Machine-learning estimates, not calculations

Crystal & Functional & Remark & Result \\
\hline
P-3m1 TiTe2(0001) on P63/mcm Ti5Si3(0001) & ML-r2SCAN+rVV10 & - & work of interfacial separation 1.69 J/m2 \\
Pd2B(010) grown on SnS2(0001) & ML-r2SCAN+rVV10 & this method failed a lab check: work of separation & work of interfacial separation 1.06 J/m2 \\
V6Si5(110) grown on CoSn2(110) & ML-r2SCAN+rVV10 & - & work of interfacial separation 2.61 J/m2 \\
Li2Te(111) grown on cubic C(111) & ML-r2SCAN+rVV10 & - & work of interfacial separation 0.96 J/m2 \\
I4/mmm HfH2(101) on P63mc BeO(10-10) & ML-r2SCAN+rVV10 & this method failed a lab check: work of separation & work of interfacial separation 0.82 J/m2 \\
Ta2N(11-2-1) grown on SrAl4O7(100) & ML-r2SCAN+rVV10 & this method failed a lab check: work of separation & work of interfacial separation 1.19 J/m2 \\
Ru(0001) grown on Mo3Si(100) & ML-r2SCAN+rVV10 & - & work of interfacial separation 4.88 J/m2 \\
AgMg(110)/Li3PO4(110) stack & ML-r2SCAN+rVV10 & this method failed a lab check: a work of adhesion's change between two substrates & work of separation (WoS) 0.57 J/m2 \\
NiGe(001) grown on Ag2BaSnS4(100) & ML-r2SCAN+rVV10 & this method failed a lab check: work of separation & work of interfacial separation 0.9 J/m2 \\
Fm-3m MgO(100) on I4/mmm Ca4Sb2O(001) & ML-r2SCAN+rVV10 & - & work of interfacial separation 0.48 J/m2 \\
Al2Ge2O7(100) grown on SrCaSi(001) & ML-r2SCAN+rVV10 & - & work of interfacial separation 2.39 J/m2 \\
Mo5Ge3(100) grown on Fe(100) & ML-r2SCAN+rVV10 & - & work of interfacial separation 3.42 J/m2 \\